NbH11C11S2O (P1, No. 1)
functional: ML-r2SCAN+rVV10 shifted to the HSE06 gap
predicted onset–gap separation (E_onset − E_gap): 0.050 eV

RbAlAs2S5 (P1, No. 1), evaluated at temperature T = 300 K
functional: ML-r²SCAN
lattice thermal conductivity: 0.69 W/m·K

CsAg2SbCl6 (R3, No. 146)
functional: ML-r2SCAN+rVV10 shifted to the HSE06 gap
ordinary-ray index of refraction at a wavelength of 589 nm: 2.05

DyAgPb (P-62m)
functional: ML-r²SCAN
mean atomic volume: 24.5 Å³ per atom